Surrogate-model predictions

Within ML-predicted r2SCAN+rVV10, Fm-3m Rh(111) on P63/mcm Hf5Si3(0001) is found to have a work of separation (WoS) of 4.86 J/m².

Within ML-predicted r2SCAN+rVV10, Pmmn RuB2(100) on Fm-3m Rh(111) is found to have a work of separation (WoS) of 4.62 J/m².

Fm-3m Ca(100) on Pm-3m YPd3(100) was studied in ML-predicted r2SCAN+rVV10, where its work of separation (WoS) equals 2.85 J/m².

tetragonal LaOF(001) deposited on chalcopyrite MgGeP2(001) was studied in ML-predicted r2SCAN+rVV10, where its work of separation (WoS) equals 1.59 J/m².

orthorhombic V3B4(001) deposited on orthorhombic SrSn(001) was studied in ML-predicted r2SCAN+rVV10, where its work of separation (WoS) equals 2.06 J/m².

Within ML-predicted r2SCAN+rVV10, Ba(110) on a Ni2B(101) substrate (remark: this method has passed no lab check, and failed one on pairs that react) is found to have an interfacial cleavage energy of 2.48 J/m².

Within ML-predicted r2SCAN+rVV10, NiAl(110) on SrMoO4(112) (scheelite structure) (remark: this method failed a lab check: a work of adhesion's change between two substrates) is found to have an interfacial cleavage energy of 0.76 J/m².

bcc Li(110) deposited on CsCl-type YbPd(111) was studied in ML-predicted r2SCAN+rVV10, where its work of separation (WoS) equals 2.01 J/m².

α-Pt2Si(112) deposited on tetragonal LaCuOSe(100) was studied in ML-predicted r2SCAN+rVV10 (remark: this method failed a lab check: work of separation), where its work of separation (WoS) equals 1.16 J/m².

Within ML-predicted r2SCAN+rVV10, cubic HfRu(110) deposited on orthorhombic LaRh(111) is found to have a work of separation (WoS) of 3.29 J/m².

Within ML-predicted r2SCAN+rVV10, cubic ScPt3(110) deposited on cubic MgAl2O4(100) (remark: this method failed a lab check: work of separation) is found to have a work of separation (WoS) of 2.18 J/m².

Within ML-predicted r2SCAN+rVV10, cubic TiC(100) deposited on hexagonal LiO(0001) (remark: this method failed a lab check: work of separation) is found to have a work of separation (WoS) of 1.08 J/m².